non-crystalline silicon scandium oxynitride (Sc/(Si+Sc) = 0.11, N/(N+O) = 0.13) / an ML model of a learned potential / mass density 2.45 g cm⁻³
non-crystalline Ge$_{0.76}$Mg$_{0.24}$O$_{1.76}$ / an ML model of a learned potential / mass density 3.41 g cm⁻³
non-crystalline Al$_{0.43}$Si$_{0.33}$Sc$_{0.24}$O$_{1.66}$ / an ML model of a learned potential / mass density 2.84 g cm⁻³
amorphous Se36Sr36Al18Y10 oxide / an ML model of a learned potential / mass density 4.04 g cm⁻³
amorphous Al88Sc12 oxynitride with 32% N / an ML model of a learned potential / mass density 3.11 g cm⁻³
non-crystalline S$_{0.54}$Ge$_{0.28}$Sc$_{0.18}$ / an ML model of a learned potential / mass density 3.27 g cm⁻³
non-crystalline La$_{0.42}$Al$_{0.39}$Ge$_{0.19}$O$_{1.59}$ / an ML model of a learned potential / mass density 4.66 g cm⁻³
non-crystalline Al$_{0.76}$Sc$_{0.13}$Si$_{0.11}$O$_{1.56}$ / an ML model of a learned potential / mass density 2.97 g cm⁻³
non-crystalline Si$_{0.46}$Se$_{0.25}$Te$_{0.19}$Ga$_{0.1}$ / an ML model of a learned potential / mass density 3.88 g cm⁻³
non-crystalline Si$_{0.7}$Ta$_{0.17}$Mg$_{0.08}$La$_{0.05}$O$_{1.98}$ / an ML model of a learned potential / mass density 3.35 g cm⁻³
Si–Sb–S glass (17 at.% Si, 42 at.% Sb and 41 at.% S) / an ML model of a learned potential / mass density 3.75 g cm⁻³
non-crystalline Y$_{0.65}$Ge$_{0.35}$O$_{1.68}$ / an ML model of a learned potential / mass density 4.70 g cm⁻³
non-crystalline aluminum tellurium tantalum oxynitride (Te/(Al+Te+Ta) = 0.4, Ta/(Al+Te+Ta) = 0.18, N/(N+O) = 0.25) / an ML model of a learned potential / mass density 4.92 g cm⁻³
non-crystalline Se$_{0.46}$Si$_{0.21}$Te$_{0.19}$Sb$_{0.14}$ / an ML model of a learned potential / mass density 4.09 g cm⁻³
amorphous As54La46 oxide / an ML model of a learned potential / mass density 4.99 g cm⁻³
amorphous Se50Y50 oxide / an ML model of a learned potential / mass density 4.41 g cm⁻³